{"compound": "P41212 SiO2(100) on I41/amd HfSiO4(101)", "method": "ML-r²SCAN+rVV10 with HSE06 band edges", "valence offset (film less substrate) [eV]": -0.16}
{"compound": "ErBi on an AlSb(001) substrate", "method": "ML-DFT-r2SCAN", "interface energy [J/m²]": 0.35}
{"compound": "face-centered cubic palladium", "system": "dilute limit of Ti doping", "method": "ML-DFT-r2SCAN", "heat of solution from its element [eV]": -3.23}
{"compound": "Cu6BeAl", "space_group": "Fm-3m", "method": "ML-DFT-r2SCAN", "plasma frequency [eV]": 8.14}
{"compound": "Ag2GeS3", "space_group": "Cmc2_1", "system": "vanadium incorporated on the germanium sublattice", "method": "an ML model of the study of a defect (r²SCAN, against HSE06's band edges)", "remark": "further charges may be stable", "defect's formation energy in mid-gap, under the growth that favours it [eV]": 0.34}
{"compound": "Zr (zirconium)", "space_group": "P6_3/mmc", "system": "dilute limit of As doping", "method": "ML-DFT-r2SCAN", "heat of solution from its element [eV]": -1.45}
{"compound": "crystalline TaTi/HfO2, with 2 interfacial O atoms per nm²", "method": "ML-DFT-r2SCAN", "remark": "a learned potential made the glass; this method failed a lab check", "effective work function [eV]": 3.71}
{"compound": "Zn4Te3Se", "space_group": "R3m", "method": "ML-DFT-r2SCAN", "electronic permittivity": 7.37}
{"compound": "MnHBr in bilayer form", "method": "ML-r²SCAN+rVV10", "remark": "this method failed a lab check", "work of separation [J/m²]": 0.227}
{"compound": "K3Bi (potassium bismuthide)", "space_group": "Fm-3m", "method": "ML-r²SCAN+rVV10, quasi-harmonic to first order", "mean linear thermal expansion at 300 K by r2SCAN [10⁻⁶/K]": 40.0}
{"compound": "Pd5As3", "space_group": "Imm2", "system": "palladium vacancy diffusion, path: the easiest", "method": "ML-r²SCAN on a learned potential's paths", "migration barrier [eV]": 0.75}
{"compound": "amorphous C14Si37N22H27 at 2.214 g/cm³", "method": "ML-r²SCAN+rVV10", "remark": "a learned potential made the glass", "Young's modulus [GPa]": 124}
{"compound": "amorphous La0.48Sc0.3Al0.22O1.33N0.12", "method": "ML-DFT-r2SCAN", "remark": "a learned potential made the glass", "formation energy [eV/atom]": -3.26}
{"compound": "SrCrF4", "space_group": "I4/mcm", "method": "ML-r²SCAN+U", "remark": "without LO-TO splitting", "highest zone-center phonon frequency [cm-1]": 499}
{"compound": "amorphous S87Se10Sb3", "method": "ML-r²SCAN+rVV10", "remark": "a learned potential made the glass", "formation energy [eV/atom]": 0.07}
{"compound": "cubic BAs(110)/orthorhombic CuSbS2(001) interface", "method": "ML-r²SCAN+rVV10 with HSE06 band edges", "valence offset (film less substrate) [eV]": 0.59}
{"compound": "Al15Sn8O28(PO4)", "space_group": "P1", "method": "ML-DFT-r2SCAN", "remark": "without LO-TO splitting", "highest zone-center phonon frequency [cm-1]": 950}
{"compound": "TiC", "space_group": "Fm-3m", "system": "neutral C vacancy, C-rich", "method": "ML-r²SCANh", "formation energy [eV]": 0.86}
{"compound": "Ag3YTe3", "space_group": "P2_12_12_1", "system": "neutral V(Te), Te-rich", "method": "ML-DFT-r2SCAN", "formation energy [eV]": 1.93}
{"compound": "GaN channel with a ZrO0.8N0.8 dielectric", "method": "ML-r²SCAN with hybrid band edges", "remark": "a learned potential made the glass; this method failed a lab check", "electron barrier [eV]": 0.30}
{"compound": "RbKCuAs", "space_group": "P2_1/m", "method": "ML-r²SCAN+rVV10", "formation energy [eV/atom]": -0.43}
{"compound": "Be3GaAs3(100) slab", "space_group": "Pnma", "method": "ML-r²SCAN+rVV10", "surface energy [J/m2]": 0.65}
{"compound": "Ca3Cd2P4", "space_group": "I4mm", "method": "ML-DFT-r2SCAN", "plasma frequency [eV]": 1.84}
{"compound": "Li8N2Te", "space_group": "I4_1md", "system": "Mn(Li), in the growth that favours it most", "method": "ML-r²SCAN with HSE06 band edges", "remark": "further charges may be stable", "formation energy with Fermi level in mid gap [eV]": 1.04}
{"compound": "Bi (bismuth)", "space_group": "R-3m", "system": "dilute limit of Au doping", "method": "ML-r²SCAN+rVV10", "heat of solution from its element [eV]": 0.82}
{"compound": "VWSe4(001) slab", "space_group": "P2/m", "method": "ML-r²SCAN+D4", "surface energy [J/m2]": 0.14}
{"compound": "CaBiZnVO6(210) slab", "space_group": "Pnma", "method": "ML-DFT-r2SCAN", "surface energy [J/m2]": 0.68}
{"compound": "GeO2", "space_group": "Pbcn", "system": "Ga on Ge's site", "method": "ML-DFT-HSE06", "remark": "further charges may be stable", "transition level above valence band (0/-1) [eV]": 0.73}
{"compound": "C18H10Cl2O2(100) slab", "space_group": "P-1", "method": "ML-r²SCAN+U+rVV10", "ionization energy [eV]": 5.57}
{"compound": "Mn7Mo24Zr", "space_group": "Fm-3m", "method": "ML-DFT-r2SCAN", "bulk modulus [GPa]": 213}
{"compound": "La8CoRuPt2", "space_group": "P2/m", "method": "ML-DFT-r2SCAN", "shear modulus [GPa]": 14.4}
{"compound": "KNbO3/PbTiO3 heterojunction, pseudomorphic on LaGaO3(001)", "method": "an ML model of a dielectric-dependent hybrid+SOC", "remark": "this method failed a lab check", "hole barrier from the first layer into the second [eV]": -1.18}